ML estimates for materials that may not exist (not calculations)

[ML-G0W0 with spin-orbit coupling] tetragonal Ba3Si2GeF18 in I4/m: predicted E_g = 11.16 eV
[ML-DFT-HSE06] orthorhombic Tl2PtICl3 in Amm2: predicted E_g = 1.98 eV
[ML-DFT-HSE06] monoclinic K4HCl2F in P2/m: predicted E_g = 5.28 eV
[ML-DFT-HSE06] monoclinic In2VCl2F2 in C2/m: predicted E_g = 2.03 eV
[ML-DFT-HSE06] monoclinic K2GeF4 in P21/c: predicted E_g = 5.57 eV
[ML-DFT-HSE06] orthorhombic Ta5Mn2Nb2Ag2F5 in Immm: predicted E_g = 0.00 eV
[ML-DFT-HSE06] monoclinic CrGa15Si8S8 in P2: predicted E_g = 0.61 eV
[ML-DFT-HSE06] orthorhombic B3CrO7 in Cmcm: predicted E_g = 1.18 eV
[ML-DFT-HSE06] Ca2ZnRhO6 in C2/m: predicted E_g = 1.24 eV
[ML-DFT-HSE06] NaLi3InGa3Se8 in P-1: predicted E_g = 2.77 eV
[ML-DFT-HSE06] monoclinic CoVO4 in C2/c: predicted E_g = 2.78 eV
[ML-DFT-HSE06] hexagonal ErPtP in P-62m (remark: 4f levels left out): predicted E_g = 0.00 eV
[ML-DFT-HSE06] orthorhombic Ca2In2O5 in Pnma: predicted E_g = 2.74 eV
[ML-HSE06+D3] Rh(BF4)F2 in Fm-3m: predicted E_g = 3.78 eV
[ML-GW (G₀W₀@r2SCAN)] rhombohedral CsInO2 in R-3m: predicted E_g = 3.74 eV
[ML-DFT-HSE06] monoclinic Bi4WSi5O18 in Pm: predicted E_g = 2.02 eV
[ML-DFT-HSE06] monoclinic Ba6MgCo4CuO18 in P21/m: predicted E_g = 1.25 eV
[ML-PBE0] Mg5(BO3)3Cl in C2221: predicted E_g = 7.30 eV
[ML-DFT-HSE06] Mg2SCl2 in R-3m: predicted E_g = 5.08 eV
[ML-DD-r2SCANH with spin-orbit coupling] Sr2ZrCeO6 in Fm-3m: predicted E_g = 5.14 eV
[ML-DFT-HSE06] orthorhombic ScNbO4 (scandium niobate) in Pnc2: predicted E_g = 4.94 eV
[ML-DFT-HSE06] orthorhombic Nb2BiSbO8 in Cmmm: predicted E_g = 1.76 eV
[ML-DFT-HSE06] orthorhombic Rb2KCl3 in Immm: predicted E_g = 6.34 eV
[ML-DFT-HSE06] tetragonal NiNb2O6 (nickel niobate) in I-4: predicted E_g = 3.81 eV